Surrogate-model predictions

{"compound": "hexagonal La2O3", "space_group": "P-3m1", "system": "complex of F replacing an O atom and Sn replacing a La atom", "method": "ML-HSE06", "remark": "shallow levels aren't counted", "ε(0/-2) measured down from the conduction band edge [eV]": 0.65}
{"compound": "cuprite Cu2O", "system": "one F atom in an interstitial position directly beside a single Ni atom replacing Cu", "method": "surrogate HSE06", "pair binding energy at total charge -1 [eV]": 0.22}
{"compound": "α-quartz SiO2", "space_group": "P3221", "system": "interstitial F atom and substitutional Cd on the Si site side by side", "method": "estimated HSE06", "energy lowering upon pairing, Cd_Si(-1) + F_i(0) → Cd_Si–F_i(-1) [eV]": 1.62}
{"compound": "orthorhombic Si2N2O", "system": "0 state of diffusing Cr interstitials", "method": "ML-estimated HSE06", "activation energy for migration [eV]": 0.53}
{"compound": "rhombohedral LaAlO3", "system": "+2 state of Pd in interstitial configuration", "method": "ML-r2SCAN", "migration energy [eV]": 2.38}
{"compound": "Si", "space_group": "Fd-3m", "system": "I hopping via vacancies, diamond-cubic, on Si's site, paired with a vacancy of Si, charge -1", "method": "ML-predicted HSE06", "activation energy for migration [eV]": 1.8}
{"compound": "Nb", "system": "vacancy-mediated Hf_Nb (V_Nb partner), bcc", "method": "estimated r2SCAN", "migration barrier [eV]": 1.07}
{"compound": "monoclinic ZrO2", "system": "first-neighbour pair formed by substitutional As on the O site and a vacant Zr site", "method": "surrogate HSE06", "binding energy at E_F = mid-gap [eV]": 4.49}
{"compound": "GaP", "system": "defect pair of a substitutional aluminum impurity at the gallium site and an interstitial vanadium atom", "method": "estimated DFT-HSE06", "binding energy of the complex (neutral defects, energy cost of separating the pair) [eV]": 0.15}
{"compound": "h-BN", "space_group": "P63/mmc", "system": "antimony substituting for boron next to a nitrogen vacancy", "method": "ML-estimated HSE06", "binding energy with the Fermi level at mid-gap [eV]": 4.44}
{"compound": "germanium", "system": "Mn atom at an interstitial site beside Se in place of one Ge atom", "method": "surrogate HSE06", "remark": "shallow levels aren't counted", "+2/+1 level, VBM-referenced [eV]": 0.35}
{"compound": "rock-salt TiN", "system": "Ca_N with a neighbouring V_N", "method": "surrogate r2SCAN", "migration enthalpy [eV]": 3.41}
{"compound": "2H-AlN", "system": "S on N's site next to interstitial Be", "method": "surrogate HSE06", "remark": "shallow levels aren't counted", "+1/0 level, VBM-referenced [eV]": 5.19}
{"compound": "ferroelectric orthorhombic HfO2", "system": "nearest-neighbour pair of In occupying one Hf site and In on the Hf sublattice", "method": "ML-HSE06", "E_B (neutral) [eV]": 0.82}
{"compound": "zinc-blende CdTe", "system": "complex of substitutional Sc on the Cd site and S on the Te sublattice at nearest-neighbour separation", "method": "ML-predicted HSE06", "binding energy (positive if they attract) (S_Te(0) + Sc_Cd(+1) → S_Te–Sc_Cd(+1)) [eV]": 0.09}
{"compound": "tetragonal SrTiO3", "space_group": "I4/mcm", "system": "nearest-neighbor pair of Mg replacing a Sr atom and Fe on the Ti site", "method": "ML-estimated HSE06", "remark": "shallow levels aren't counted", "+2/+1 thermodynamic level below the CBM [eV]": 2.97}